A fitted model's guesses (not calculations):

ML-r2SCAN predicts that orthorhombic ordered Sr₀.₅Ca₀.₅O (Pnma, #62) (at T = 300 K) has a heat capacity weighted anharmonic linewidth percent of frequency of 2.69.
ML-r2SCAN+rVV10 gives orthorhombic RaZnS₂ (Pmn2₁, #31) (at T = 300 K) a heat capacity weighted anharmonic linewidth percent of frequency of 3.70.
ML-r2SCAN predicts that rhombohedral TlLaSe₂ (R3̄m, #166) (at T = 300 K) has a heat capacity weighted anharmonic linewidth percent of frequency of 3.56.
ML-r2SCAN predicts that monoclinic Ba₅Ga₂PbO₆F₈ (P2₁, #4) (at T = 300 K) has a heat capacity weighted anharmonic linewidth percent of frequency of 5.19.